Crystal & Space group & Theory & Ideal solar cell efficiency η (thickness L = 0.5 μm, direct absorption) [%] \\
\hline
C$_6$H$_2$O$_2$V$_2$Cl$_2$ & P-1 & ML-r2SCAN+rVV10 shifted to the HSE06 gap & 6.6 \\
SnTeF6 & C2/m & ML-r2SCAN shifted to the HSE06 gap with spin–orbit coupling & 1.1 \\
F$_3$Na$_3$P$_2$S$_4$Te & Pnna & ML-r2SCAN shifted to the HSE06 gap & 1.0 \\
AuGaO$_4$Zr & C2/m & ML-r2SCAN+rVV10 shifted to the HSE06 gap & 5.9 \\
NiGa7(BF4)8 & P1 & ML-r2SCAN shifted to the HSE06 gap & 12.5 \\
TlSc3O6(SeO3)2 & P63 & ML-r2SCAN+rVV10 shifted to the HSE06 gap & 0.0 \\
CaBi2F8 & C2/m & ML-r2SCAN shifted to the HSE06 gap & 0.0 \\
LiPSiSe5 & C2/c & ML-r2SCAN shifted to the HSE06 gap & 12.7 \\
Cl$_2$CsF$_2$Hg & Cm & ML-r2SCAN+rVV10 shifted to the HSE06 gap & 11.3 \\
C$_{14}$H$_{12}$Cl$_2$S$_2$ & P2$_1$2$_1$2 & ML-r2SCAN+rVV10 shifted to the HSE06 gap & 0.0 \\
CuO$_9$P$_3$ & C2/c & ML-r2SCAN shifted to the HSE06 gap & 13.8 \\
CsMoTaO6 & P21 & ML-r2SCAN shifted to the HSE06 gap & 0.0 \\
CsO$_6$SbU & Imma & ML-r2SCAN shifted to the HSE06 gap with spin–orbit coupling & 1.5 \\
Ga$_5$K$_2$LiO$_9$ & Cmcm & ML-r2SCAN+U shifted to the HSE06 gap & 0.0 \\
Bi$_2$CoMnO$_6$ & C2/c & ML-r2SCAN+U shifted to the HSE06 gap & 9.0 \\
Ba$_2$Bi$_3$O$_{12}$V & Cm & ML-r2SCAN+U shifted to the HSE06 gap & 11.0 \\
Be$_2$GaN$_4$P & Pnma & ML-r2SCAN shifted to the HSE06 gap & 0.0 \\
RuAlF6 & Fm-3m & ML-r2SCAN+U shifted to the HSE06 gap & 1.2 \\
KSe$_2$ & C2/m & ML-r2SCAN+rVV10 shifted to the HSE06 gap & 26.5 \\
AgF$_4$Sr & I4/mcm & ML-r2SCAN shifted to the HSE06 gap & 1.4 \\
MgO$_6$Si$_2$Te & C2/c & ML-r2SCAN shifted to the HSE06 gap & 0.1 \\
Ag$_2$BaGeSe$_4$ & I222 & ML-r2SCAN shifted to the HSE06 gap & 8.3 \\
CuI$_6$MgNa$_2$ & P-3m1 & ML-r2SCAN+U+rVV10 shifted to the HSE06 gap & 26.5 \\
Ca$_2$Ge$_4$P$_3$SbTe$_4$ & P-4 & ML-r2SCAN shifted to the HSE06 gap & 22.9 \\